Approximate values: calculated results with some random noise added.

As for the sulfur–vacancy pair (SC–VC) in diamond (C), the pair binding energy for Fermi energy at mid-gap (positive if bound) with approximate HSE comes out at 9.5 eV.
The table lists the approximate r²SCAN segregation free energy at grain boundaries (ΔF_seg) for La in Pd at 800 K as about -0.8 eV.
Our approximate HSE estimate of the migration energy (Em) for three-dimensional transport for N migration by the interstitial mechanism in ZnSe (F-43m, zinc-blende, charge 0, unpaired electrons: 1) is about 1.30 eV.
Going by approximate HSE, the (2-/1-) charge transition level below the CBM for the carbon-carbon pair (CS–CS) in 2H-WS2 (P63/mmc) should be about 0.7 eV.
Property: work of separation (WoS); system: chromium(110)/B-terminated scandium diboride (0001) (aluminium diboride type); approximate r²SCAN+rVV10 value: 5.92 J m⁻².
Applied to R-3 MgTiO3(0001) on C2/c MgGeO3(110), approximate r²SCAN+rVV10 gives the work of interfacial separation as about 0.94 J m⁻².
The metastable (0/1+) charge transition level below the CBM that approximate HSE assigns to the fluorine-vacancy pair (FO–VIn) in bixbyite In2O3 (remark: the host may rearrange around F_O–v_In(+1)) is 0.61 eV.
Evaluating the segregation energy with respect to a bulk site for the As-doped a-Ni0.50Si0.50/Si contact (sample 3, dopant on Si site 1 in the film, coordination 1 Ni + 3 Si) with approximate HSE06+SOC gives about -0.99 eV.
